Hf9Ti3B15MoPb3 (P4/mmm) / ML-r²SCAN / minimum reflectance of the dip 45 %